ML-DFT (r2SCAN) predicts that amorphous W53B18Fe29 (remark: a learned potential made the glass; the modulus is about 15% above a fully relaxed glass's) has a modulus of elasticity in tension of 223 GPa.
ML-r2SCAN+rVV10 predicts that glassy Hf0.71Y0.24Al0.05OxNy (N/(N+O) = 0.19) (remark: a learned potential made the glass) has a modulus of elasticity in tension of 143 GPa.
ML-r2SCAN+rVV10 gives glassy W0.7Ti0.25Ta0.05O2.725 (remark: a learned potential made the glass) a modulus of elasticity in tension of 46.4 GPa.
ML-r2SCAN+rVV10 gives glassy Si0.39Hf0.37Al0.17Sr0.07O1.845 (remark: a learned potential made the glass) a modulus of elasticity in tension of 95 GPa.